Machine-learning estimates, not calculations

| Compound | Functional | W_sep [J/m^2] |
|---|---|---|
| LaBO3(100)/NdBO3(100) | ML-predicted r²SCAN+rVV10 | 2.1 |